According to ML-r²SCAN+rVV10, In2Cu2Si30Bi17P16 [Pm] has a bulk modulus of 53 GPa. At the ML-DFT (r2SCAN) level, Sn4Ni7AlSc2Ba2 [P-3m1] shows an enthalpy of formation of -0.48 eV atom⁻¹. According to an ML model of a dielectric-dependent hybrid with spin–orbit coupling, the interface of Sr0.5Pb0.5Zr0.75Hf0.25O3 with KTaO3, (001) orientation, at the in-plane lattice constant of SrTiO3 (remark: this method failed a lab check) has a barrier height for holes going from Sr0.5Pb0.5Zr0.75Hf0.25O3 to KTaO3 of 1.24 eV. According to ML-DFT (r2SCAN), the (011) InCu2Sr6 surface [Immm] has a WF of 2.74 eV.